These calculated values have been blurred a little, so none is exact

diamond cubic Si [Fd-3m, No. 227], Zn_Si-Ge_Si by approximate hybrid DFT (HSE06) -> pair binding energy for Ge_Si^{0} + Zn_Si^{-} → (Ge_Si-Zn_Si)^{-} (positive means attraction) 0.07 eV